Predictions of a model fitted to DFT for real and hypothetical materials

rhombohedral PtTe(0001) contact on orthorhombic RuAs₂(010)
functional: ML-r²SCAN+rVV10 with HSE06 band edges
remark: this method failed a lab check
Schottky barrier to the conduction band: 0.03 eV

tetragonal Nb₅Si₃(110) contact on orthorhombic Ba₅Sb₄(201), fit 2
functional: ML-r²SCAN+rVV10 with HSE06 band edges
remark: this method failed a lab check
Schottky barrier to the conduction band: 0.18 eV